Rough figures, taken from calculations and perturbed at random

## monoclinic HfO<sub>2</sub> [P2<sub>1</sub>/c], C<sub>O</sub>–W<sub>Hf</sub>
approximate hybrid DFT (HSE06) results
remark: the host may rearrange around C_O–W_Hf(+4); C_O–W_Hf can rearrange into a lower defect
transition level (2+/4+) below E<sub>c</sub>: 3.86 eV